Estimated by a model fitted to DFT

β-gallia (space group C2/m, monoclinic), complex formed by an aluminum-for-gallium substitution and a bromine-for-oxygen substitution | ML-HSE06 | E_b ((Al_Ga–Br_O)• from Al_Ga× + Br_O•, positive if bound): -0.06 eV